Estimates, from a fitted model

compound | ML-estimated energy gap [eV]
Sr0.7Ca0.3BiFO2 (space group Cmcm) = 3.23
SmTeI = 1.93
CsGdCdSe0.18S2.82 (space group Cmcm, orthorhombic) = 3.39
BeCu2GeSe4 = 1.62
EuCo4Cu3O12 = 0.10
CaCu3Si4O12 = 2.92
Sn2.4Ge0.6N4 = 1.84
Mg0.92Cu0.3Fe1.7O4 = 1.74
V4Fe2O6.5S6.5 = 1.19
Cu2HgSn0.6Si0.4S4 = 1.26
Ca0.9Cd0.1HCl = 4.38
K1.99Tl0.01S (space group Fm-3m, cubic) = 2.06
LiPS = 2.30
Sr2ZnOsO6 = 0.93
K3Lu3Ge7Se20 = 2.05
MgBi2Se4 = 0.59
Zn0.1Mn0.9Ga2Se4 = 2.53
K5P4 = 1.31
KLa2TaO6 = 4.62
Gd3Ta0.7Nb0.3S3O4 = 2.29
Ca3In2(PO4)4 = 4.79
Zr0.75Pb0.25O2 = 3.45
V3SbSe5Cl2 = 0.77
MgNiPtSe4 = 0.69